ML estimates for possibly hypothetical materials (not first-principles results):

ML-r²SCAN+rVV10 run on Sr (space group R-3m), dilute Nb solute finished: heat of solution with respect to the pure elemental solute = 1.91 eV
ML-HSE06 on a learned potential's paths run on KInSiTe4 (space group I222), Te migration by the interstitial mechanism, path: the easiest finished: E_m = 0.44 eV
ML-HSE06 run on Er₂Cr₃O₁₀(SeO₃)₂·H₂O (space group P2₁/m) (remark: 4f levels left out) finished: estimated band gap = 3.71 eV
ML-r²SCAN+rVV10 with HSE06 band edges run on tetragonal IrO₂(100) contact to cubic La₂Sn₂O₇(100) (remark: this method failed a lab check) finished: electron barrier height = 2.07 eV